Ca2CoTaO6 (space group P21/m) by ML-r2SCAN meta-GGA → compression modulus 171 GPa
K2SnP2O7 (space group P-1) by ML-r2SCAN meta-GGA → compression modulus 28 GPa
HfZrZn3Ni3Rh2 (space group P-3m1) by ML-r2SCAN meta-GGA → compression modulus 171 GPa
Np₂MgBa₃O₉ (space group C2) by ML-r²SCAN+U → compression modulus 111 GPa
Ni₂Co₈Fe₂Zn₃N₇ (space group P3m1) by ML-r2SCAN meta-GGA → compression modulus 192 GPa
Co2TiWO6 (space group P21/c) by ML-r2SCAN meta-GGA → compression modulus 211 GPa
Pd₂InCrLa₂O₁₂ (space group P3̄1c) by ML-r2SCAN meta-GGA → compression modulus 139 GPa
CdZn3TeSe3 (space group R3m) by ML-r²SCAN+rVV10 → compression modulus 59 GPa
Y4Ti5V2IrAu2 (space group R3m) by ML-r2SCAN meta-GGA → compression modulus 98 GPa
PtCa₁₆Ge₇O₃₂ (space group P1) by ML-r2SCAN meta-GGA → compression modulus 96 GPa
Mg₄Y₂C₃Se (space group R3̄m) by ML-r²SCAN+rVV10 → compression modulus 98 GPa
Ni₄Sc₅Ge₆ (space group Immm) by ML-r2SCAN meta-GGA → compression modulus 123 GPa